La2CuPd5S8 (Pmmm, orthorhombic), (111)-oriented surface | ML-RPBE | N adsorption energy (RPBE) 1.3 eV
SrCo2As2 (P2/m), (210) surface | ML-RPBE | RPBE-calculated adsorption energy E_ads for CO -1.3 eV